Surrogate-model predictions (not calculations)

At the ML-r2SCAN+rVV10 with HSE06 band edges level, Pm-3m PbTiO3(110) on I-42m Cu2ZnGeSe4(001) shows a hole barrier from the film into the substrate of -1.8 eV.
At the ML-r2SCAN+rVV10 with HSE06 band edges level, a SrN$_2$O$_6$ (100) [Pa$\bar{3}$]/GaAs (110) [F$\bar{4}$3m] heterostructure shows a hole barrier from the film into the substrate of -4.7 eV.
At the ML-r2SCAN+rVV10 with HSE06 band edges level, a SrCl$_2$ (111) [Fm$\bar{3}$m]/BiTaO$_4$ (110) [Pnna] heterostructure shows a hole barrier from the film into the substrate of -0.1 eV.
At the ML-r2SCAN+rVV10 with HSE06 band edges level, Ia-3 Y2O3(110) on Fm-3m LaN(100) shows a hole barrier from the film into the substrate of -2.9 eV.